# Learned estimates of DFT results for possibly hypothetical materials (not first-principles results)

compound; method; remark; electron barrier [eV]
P63/mmc Ti(0001) on Pnma LaRhO3(110); ML-r²SCAN+rVV10 with HSE06 band edges; this method failed a lab check; 0.60
dihafnium sulfide (0001) (P63/mmc)/PrSF(001) (P4/nmm) contact; ML-r²SCAN+rVV10 with HSE06 band edges; "this method failed a lab check; 4f levels left out"; -0.34
tungsten carbide (10-10) (P-6m2)/niobium pentoxide (100) (C2/c) contact; ML-r²SCAN+rVV10 with HSE06 band edges; this method failed a lab check; 0.86
Nb3Si(100) (P42/n)/strontium metasilicate (100) (C2/c) contact; ML-r²SCAN+rVV10 with HSE06 band edges; this method failed a lab check; 1.38
LaMg3(111) (Fm-3m)/calcium chromate (110) (I41/amd) contact; ML-r²SCAN+rVV10 with HSE06 band edges; this method failed a lab check; 0.20
Cu2SnTe3(010) (Imm2)/SrIn2P2(0001) (P63/mmc) contact; ML-r²SCAN+rVV10 with HSE06 band edges; this method failed a lab check; 0.93
PdHg(101) (P4/mmm)/sodium selenide (111) (Fm-3m) contact; ML-r²SCAN+rVV10 with HSE06 band edges; this method failed a lab check; 1.11
tantalum disulfide (0001) (P63/mmc)/tin telluride (110) (Fm-3m) contact; ML-r²SCAN+rVV10 with HSE06 band edges; this method failed a lab check; 0.47
P63/m Ti3Se4(11-20) on Fm-3m CdO(100); ML-r²SCAN+rVV10 with HSE06 band edges; this method failed a lab check; -0.94
Pm-3m TmIn3(111) on R-3m YOF(0001); ML-r²SCAN+rVV10 with HSE06 band edges; "this method failed a lab check; 4f levels left out"; 2.07
Ru7B3(10-10) (P63mc)/cadmium sulfide (10-10) (P63mc) contact; ML-r²SCAN+rVV10 with HSE06 band edges; this method failed a lab check; 0.33
Fm-3m YB12(100) on Fm-3m MgS(100); ML-r²SCAN+rVV10 with HSE06 band edges; this method failed a lab check; 1.41
P6/mmm NbAu2(10-10) on I4/mmm SnF4(001); ML-r²SCAN+rVV10 with HSE06 band edges; this method failed a lab check; 0.06
Fm-3m Al(110) on Fm-3m PbS(110); ML-r²SCAN+rVV10 with HSE06 band edges; this method failed a lab check; -0.33
P63/mmc Ti2AlC(0001) on Fm-3m Cs2ZrCl6(110), fit 2; ML-r²SCAN+rVV10 with HSE06 band edges; this method failed a lab check; 0.49
ruthenium(0001) (P63/mmc)/NaTlO2(10-14) (R-3m) contact; ML-r²SCAN+rVV10 with HSE06 band edges; this method failed a lab check; -0.55